Learned estimates of DFT results for possibly hypothetical materials:

* Mo host with Cr solute at T = 700 K: ML-r2SCAN ΔG_seg (bulk → GB) -0.39 eV
* amorphous W84Fe16 oxynitride with 50% N: ML-r2SCAN with HSE06's shift (remark: a learned potential made the glass; this method failed a lab check) predicted Tauc-plot optical bandgap 2.88 eV
* cubic CuSe2 (Pa-3): ML-r2SCAN intraband plasma frequency 3.81 eV
* rhombohedral La3GeTe3 (R-3): ML-r2SCAN (remark: without LO-TO splitting) highest-frequency Γ mode without LO–TO splitting 173 cm⁻¹
* a-Sr30Ag32Se34S4: ML-r2SCAN+rVV10 (remark: a learned potential made the glass) Young's modulus E 40.0 GPa
* CoAl4Sc2O10 (P21/c), (100) surface, from the bulk band edges: ML-r2SCAN+U ionisation energy 5.28 eV
* monolayer SnSe2 on TiSe2: ML-r2SCAN+rVV10 with HSE06 band edges (remark: this method failed a lab check) Schottky barrier Φ_n 0.40 eV
* In0.5Al0.1875Ga0.3125As0.375P0.625/In0.0625Al0.9375Sb on Zn0.5Cd0.5Se(001): ML-HSE06 + spin-orbit coupling (remark: this method failed a lab check) barrier height for holes going from the first layer to the second layer -0.84 eV
* amorphous Ta59La23Ni18 oxide: ML-r2SCAN+rVV10 (remark: a learned potential made the glass) formation energy E_f -3.11 eV per atom
* orthorhombic Cs2Cd3Sb3Au3Br4 (Cmcm): ML-r2SCAN+D4 compression modulus 27.0 GPa
* orthorhombic ZnBe3O4 (Pmn21), (110) face: ML-r2SCAN ionisation energy 6.71 eV
* Fe2W3O12 (Pbcn): ML-r2SCAN+U and HSE06 ion-clamped dielectric constant 3.41